All results below come from a machine-learned surrogate that estimates what the named method would give; none is a calculation or measurement. Some random noise has been added.

Note on As substituting for Si at the interface between Sc3Si5 (AlB2 type with ordered vacancies) and Si(001) (remark: an idealized interface): segregation energy (minimum dopant energy over interface sites minus its energy within the semiconductor) with ML-estimated DFT (r2SCAN) is -1.0 eV.
Entry for P on a host lattice site at the interface that Ge(110) forms with Ni2Ge (remark: an idealized interface): ML-estimated DFT (r2SCAN) segregation energy (best interface site versus semiconductor bulk, negative values favour pile-up) = -1.5 eV.
The table lists the ML-estimated DFT (r2SCAN) segregation energy (final minus initial energy as the dopant leaves the semiconductor interior for the best interface site) for the vanadium interstitial at an interface site in the PdGe (MnP type)/Si(111) stack (remark: an idealized interface) as about -1.13 eV.
The short answer is that the ML-estimated DFT (r2SCAN) relaxed work of separation for a layer of Mg(0001) on a substrate of rock salt-type LiF(110) with 1.11 ML of Cl sandwiched between them (remark: not checked against measurements) is about 0.52 J m-2.
